La4Ti3O12 (P1)
functional: ML-DFT-r2SCAN
remark: without LO-TO splitting
highest-frequency Γ mode without LO–TO splitting: 784 cm^-1

Pb (111)/CeO2 (110) interface
functional: ML-r²SCAN+rVV10
remark: this method failed a lab check
separation work: 0.86 J m⁻²

SrLaO3 (Pm-3m), (210)-oriented surface
functional: ML-r²SCAN+rVV10
WF: 4.18 eV

Li/GaN (0001) interface
functional: ML-r²SCAN with HSE06 band edges
remark: this method failed a lab check
electron injection barrier: 0.40 eV

Na3BS3 (P21/c), (10-1)-oriented surface, from the bulk band edges
functional: ML-r²SCAN+rVV10
IP: 4.65 eV

La6Zn3Sn5Se3S15 (Cmc21)
functional: ML-DFT-r2SCAN
G-modulus: 26.2 GPa

Li10N3At (P-6m2)
functional: ML-DFT-r2SCAN
high-frequency dielectric constant ε∞ (r2SCAN): 4.86

BaCaSc2F10 (I4/mmm)
functional: ML-DFT-r2SCAN
hole mass: 6.0 mₑ

Ca3Y2ScCu3 (Amm2)
functional: ML-DFT-r2SCAN
plasma frequency: 2.48 eV

junction between In0.125Al0.875As0.5Sb0.5 and Al0.375Ga0.625As0.1875Sb0.8125, (110) orientation, at the in-plane lattice constant of InAs
functional: ML-HSE06 with spin–orbit coupling
remark: this method failed a lab check
hole barrier from In0.125Al0.875As0.5Sb0.5 into Al0.375Ga0.625As0.1875Sb0.8125: -0.39 eV

fcc Ba, Si at infinite dilution
functional: ML-DFT-r2SCAN
heat of solution with respect to the pure elemental solute: -0.21 eV

amorphous Ge3Al55Se42
functional: ML-r²SCAN with HSE06's shift
remark: a learned potential made the glass; this method failed a lab check
predicted Tauc band gap: 2.13 eV